{"formula": "La0.5Bi0.5LuO3/lanthanum lutetium oxide heterojunction on a (001) SrTiO3 substrate", "xc": "an ML model of a dielectric-dependent hybrid with spin–orbit coupling", "remark": "this method failed a lab check", "Ev(La0.5Bi0.5LuO3) - Ev(LaLuO3) [eV]": 0.57}
{"formula": "YGaO3/YLuO3 heterojunction on a (001) LaScO3 substrate", "xc": "an ML model of a dielectric-dependent hybrid with spin–orbit coupling", "remark": "this method failed a lab check", "Ev(YGaO3) - Ev(YLuO3) [eV]": -0.40}
{"formula": "Sr0.5Ca0.5Zr0.75Ti0.25O3/K0.5Na0.5TaO3 on Ba0.5Pb0.5HfO3(001)", "xc": "an ML model of a dielectric-dependent hybrid with spin–orbit coupling", "remark": "this method failed a lab check", "Ev(Sr0.5Ca0.5Zr0.75Ti0.25O3) - Ev(K0.5Na0.5TaO3) [eV]": -0.34}
{"formula": "β-Al0.75Ga1.25O3/β-Sc2O3 heterojunction on a (001) β-Al0.25Ga1.75O3 substrate", "xc": "an ML model of a dielectric-dependent hybrid with spin–orbit coupling", "remark": "this method failed a lab check", "Ev(β-Al0.75Ga1.25O3) - Ev(β-Sc2O3) [eV]": -0.06}